Machine-learning estimates, not calculations

1. film of W(110) (Im-3m) on rhombohedral RbSmSe2(10-11): estimated r²SCAN+rVV10 (remark: this method failed a lab check: work of separation) interface separation energy 1.16 J m⁻²
2. film of cubic AlP(111)A on orthorhombic BaSi2O5(100): estimated r²SCAN+rVV10 interface separation energy 0.64 J m⁻²
3. film of tetragonal Mo2B(211) on cubic Pt(100): estimated r²SCAN+rVV10 interface separation energy 5.19 J m⁻²
4. film of cubic DyH2(111) on hexagonal GaS(0001): estimated r²SCAN+rVV10 (remark: this method failed a lab check: work of separation) interface separation energy 0.86 J m⁻²
5. film of orthorhombic Pd3B(010) on hexagonal TaB2(0001): estimated r²SCAN+rVV10 interface separation energy 3.97 J m⁻²
6. film of cubic CoSi2(111) on hexagonal K3P(10-10): estimated r²SCAN+rVV10 (remark: this method failed a lab check: work of separation) interface separation energy 0.83 J m⁻²
7. film of hexagonal TiSe(10-10) on tetragonal BaHI(001): estimated r²SCAN+rVV10 (remark: this method failed a lab check: work of separation) interface separation energy 0.19 J m⁻²
8. film of orthorhombic Cu3Sn(100) on hexagonal Nb2GaC(0001): estimated r²SCAN+rVV10 interface separation energy 3.79 J m⁻²
9. film of trigonal GeO2(10-10) on hexagonal BaNiO3(10-10): estimated r²SCAN+rVV10 interface separation energy 1.6 J m⁻²
10. film of hexagonal ScB2(10-11) on orthorhombic Ag2SiO3(011): estimated r²SCAN+rVV10 (remark: this method failed a lab check: work of separation) interface separation energy 2.2 J m⁻²
11. film of tetragonal SrCu2O2(101) on trigonal GaPO4(0001): estimated r²SCAN+rVV10 interface separation energy 2.05 J m⁻²
12. Fd-3m PrPt2(110) on Pnma PtGe(101): estimated r²SCAN+rVV10 interface separation energy 2.92 J m⁻²
13. Fd-3m Ge(100) on R-3m NaTmS2(10-14): estimated r²SCAN+rVV10 interface separation energy 1.06 J m⁻²
14. C2/m CoGe(100) on R32 Ni3Se2(10-11): estimated r²SCAN+rVV10 interface separation energy 1.53 J m⁻²
15. film of tetragonal Ti5Se4(110) on monoclinic ZrMo2O8(20-1): estimated r²SCAN+rVV10 (remark: this method failed a lab check: work of separation) interface separation energy 1.56 J m⁻²
16. film of cubic Nb(110) on cubic TiIr3(110): estimated r²SCAN+rVV10 interface separation energy 6.09 J m⁻²
17. F-43m LuNiSb(110) on C2/c Nb2O5(100): estimated r²SCAN+rVV10 interface separation energy 1.44 J m⁻²
18. film of tetragonal TaRu(101) on tetragonal IrO2(100): estimated r²SCAN+rVV10 interface separation energy 5.21 J m⁻²
19. film of orthorhombic Pd2B(101) on cubic ThRh3(110): estimated r²SCAN+rVV10 interface separation energy 4.12 J m⁻²
20. film of cubic TmTl(100) on monoclinic NbSb2(20-1): estimated r²SCAN+rVV10 interface separation energy 2.57 J m⁻²
21. film of cubic HfN(100) on cubic BN(100): estimated r²SCAN+rVV10 (remark: this method failed a lab check: work of separation) interface separation energy 2.97 J m⁻²
22. film of orthorhombic BaPd(010) on cubic InAs(110): estimated r²SCAN+rVV10 (remark: this method failed a lab check: work of separation) interface separation energy 1.09 J m⁻²
23. film of cubic TiRu(111) on orthorhombic ZrSi2(001): estimated r²SCAN+rVV10 interface separation energy 4.08 J m⁻²
24. film of trigonal Ni2In3(01-11) on cubic CuAu3(110): estimated r²SCAN+rVV10 interface separation energy 2.33 J m⁻²
25. Pm-3m SrTl(110) on Pnma SrGd2O4(001): estimated r²SCAN+rVV10 (remark: this method failed a lab check: work of separation) interface separation energy 1.04 J m⁻²
26. film of orthorhombic HfSi2(010) on tetragonal Zr3Si(100): estimated r²SCAN+rVV10 interface separation energy 3.4 J m⁻²
27. film of cubic Ir(111) on tetragonal Zr2Ni(110): estimated r²SCAN+rVV10 interface separation energy 6 J m⁻²
28. Cmcm CaAg(001) on P-3m1 HfTe2(0001): estimated r²SCAN+rVV10 interface separation energy 1.04 J m⁻²
29. P-31m Ta2N(10-10) on R-3m NaHF2(01-12): estimated r²SCAN+rVV10 (remark: this method failed a lab check: work of separation) interface separation energy 0.94 J m⁻²
30. film of cubic Co2FeAl(100) on tetragonal CoSn2(101): estimated r²SCAN+rVV10 interface separation energy 2.91 J m⁻²
31. film of cubic LuIr2(111) on hexagonal Os(0001): estimated r²SCAN+rVV10 interface separation energy 5.58 J m⁻²
32. film of cubic NiSi2(110) on tetragonal SnO2(100): estimated r²SCAN+rVV10 (remark: this method failed a lab check: work of separation) interface separation energy 1.72 J m⁻²